Note: every value here is a machine-learned estimate of the named method's result; none was calculated or measured. Some random noise has been added.

The ML-predicted hybrid DFT (HSE06) interstitial trapping energy (energy before capture minus energy after, neutral charge states throughout) for the Cr_i defect bound to a single MgV defect in diamond-cubic Ge (Fd-3m) is about 2.2 eV.
For reference, the ML-predicted hybrid DFT (HSE06) interstitial trapping energy for interstitial Ti added to a vacancy decorated with four Al on adjacent substitutional sites in diamond-cubic Ge (Fd-3m) (remark: all defects neutral) is about 2.38 eV.
This section concerns a sodium interstitial defect paired with an aluminum atom occupying a silicon lattice site in zinc-blende SiGe (chemically ordered alloy), whose association energy for neutral defects (positive means attraction) in ML-predicted hybrid DFT (HSE06) is 1.7 eV.
As for interstitial Ta attached to the vacancy-dopant cluster MgV in diamond-cubic Ge (Fd-3m), the attachment energy (one extra neutral interstitial joining a neutral cluster, positive if bound) with ML-predicted hybrid DFT (HSE06) comes out at about 2.71 eV.
Checked the ML-predicted hybrid DFT (HSE06) interstitial trapping energy for the vacancy-centred Al2V cluster in diamond cubic silicon (#227) after capturing the W_i defect (remark: all defects neutral) and got 2.70 eV.
With the ML-predicted hybrid DFT (HSE06) functional, the capture energy (drop in energy on adding one neutral interstitial to the neutral cluster) for the defect in Si-I made by adding the O_i defect to a vacancy decorated with four C on adjacent substitutional sites works out to -0.2 eV.
For the N-As pair (N<sub>Si</sub>–As<sub>Ge</sub>) in zinc-blende Si<sub>0.5</sub>Ge<sub>0.5</sub> (an ordered alloy), the ML-predicted hybrid DFT (HSE06) binding energy (positive if they attract) (between neutral defects) is 1.7 eV.
